According to ML-r²SCAN+rVV10, Ca₃Cu₆Sn₅ in I4/mmm has a ΔHf of -0.3 eV per atom.
At the ML-r²SCAN+rVV10 level, Bi₃In₄LiSn in P-43m shows a ΔHf of -0.1 eV per atom.
At the ML-r²SCAN level, Cu₄Sb₃TaTe₆ in R-3m shows a ΔHf of 0.0 eV per atom.
At the ML-r²SCAN level, AgBiF₆Sr in P4₂nm shows a ΔHf of -2.8 eV per atom.